Predictions of a model fitted to DFT

When Fe3GaSe6 [P21] is calculated with ML-r2SCAN, the electronic permittivity by r2SCAN is 9.7.
When Ca6InMg [I4/mmm] is calculated with ML-r2SCAN, the energy of formation is -0.15 eV/atom.
When BCd3O7P [Pna21] is calculated with ML-r2SCAN, the energy of formation is -2.00 eV/atom.
We ran ML-r2SCAN on Co8In3Ni4 [P1] and found that its energy of formation is 0.06 eV/atom.